# Machine-learning estimates (not first-principles results)

We ran ML-r2SCAN on the La-Cu-Sn compound La₂Cu₃Sn (Fmmm) and found that its electronic DOS at the Fermi energy is 0.668 per eV per atom. We ran ML-r2SCAN on the Ca-Au-Ga compound CaAuGa₅ (P4/mmm) and found that its electronic DOS at the Fermi energy is 0.362 per eV per atom. We ran ML-r2SCAN on V₃Zn₃N (vanadium zinc nitride) (Fd3̄m) and found that its electronic DOS at the Fermi energy is 0.474 per eV per atom. We ran ML-r2SCAN on TiCr2Ir3 (Cmmm) and found that its electronic DOS at the Fermi energy is 0.590 per eV per atom. When CoNi2AuPd4 (R-3m) is calculated with ML-r2SCAN, the electronic DOS at the Fermi energy is 0.88 per eV per atom. When the Mn-Sc-Nb compound Mn₅ScNb₃ (C2/m) is calculated with ML-r2SCAN, the electronic DOS at the Fermi energy is 0.79 per eV per atom. When CoAl12Mg3 (P4/mmm) is calculated with ML-r2SCAN, the electronic DOS at the Fermi energy is 0.363 per eV per atom. When In3NbRh12 (P4/mmm) is calculated with ML-r2SCAN, the electronic DOS at the Fermi energy is 0.89 per eV per atom. When the La-Ni-Al compound LaNi₄Al₈ (I4/mmm) is calculated with ML-r2SCAN, the electronic DOS at the Fermi energy is 0.344 per eV per atom. We ran ML-r2SCAN+rVV10 on RuSn₂Ag₃La₅Sr₃ (P3m1) and found that its electronic DOS at the Fermi energy is 0.529 per eV per atom. We ran ML-r2SCAN on Nb5SbOs2Ru4 (Immm) and found that its electronic DOS at the Fermi energy is 0.592 per eV per atom. When NbTi₄SiSb₂ (I4/mcm) is calculated with ML-r2SCAN, the electronic DOS at the Fermi energy is 0.80 per eV per atom. When the Sr-Mg-Ag-Sn compound Sr₂Mg₃AgSn₄ (P4̄m2) is calculated with ML-r2SCAN, the electronic DOS at the Fermi energy is 0.285 per eV per atom. When Sr9Sn3N2 (P-3m1) is calculated with ML-r2SCAN, the electronic DOS at the Fermi energy is 0.491 per eV per atom. We ran ML-r2SCAN on the Zr-Mn-Nb-Co compound Zr₃MnNb₂Co₃ (P4̄m2) and found that its electronic DOS at the Fermi energy is 0.79 per eV per atom. When Zn₂Sn₁₅Sb₃Au₂₀ (P4mm) is calculated with ML-r2SCAN, the electronic DOS at the Fermi energy is 0.375 per eV per atom. We ran ML-r2SCAN on the Nb-Rh compound NbRh₃ (R3̄m) and found that its electronic DOS at the Fermi energy is 0.554 per eV per atom. We ran ML-r2SCAN on the Ca-Ni-Cu compound Ca₂Ni₂Cu (Immm) and found that its electronic DOS at the Fermi energy is 0.409 per eV per atom. When Ta₆GeBi (F4₁32) is calculated with ML-r2SCAN, the electronic DOS at the Fermi energy is 0.72 per eV per atom. We ran ML-r2SCAN on CaCuZn2Sn4 (R-3m) and found that its electronic DOS at the Fermi energy is 0.302 per eV per atom. When CaLa₂ScS₄ (calcium lanthanum scandium sulfide) (P2/m) is calculated with ML-r2SCAN+rVV10, the electronic DOS at the Fermi energy is 0.461 per eV per atom. When La2Pd3Au2 (C2/m) is calculated with ML-r2SCAN, the electronic DOS at the Fermi energy is 0.368 per eV per atom. When Sr5Ir6 (P-6m2) is calculated with ML-r2SCAN, the electronic DOS at the Fermi energy is 0.497 per eV per atom. When the Pt-Al compound PtAl₁₀ (Fd3̄m) is calculated with ML-r2SCAN, the electronic DOS at the Fermi energy is 0.321 per eV per atom.